Crystal  Symmetry  Method  Result
Au7Al8SbN16  #160  ML-r2SCANh  ΔHf -0.48 eV/atom
takedaite (calcium orthoborate)  -  ML-DFT-r2SCAN  predicted bandgap energy 5.64 eV